Estimated by a model fitted to DFT

Q: What does surrogate r2SCAN+rVV10 give for P4mm BaTiO3(100) on C2/m Al2O3(100)?
A: The work of separation is 2.05 J/m².

Q: What does surrogate r2SCAN+rVV10 give for P63/mmc Ru(10-10) on Pbam Ca2SnO4(101) (remark: this method failed a lab check: work of separation)?
A: The work of separation is 1.55 J/m².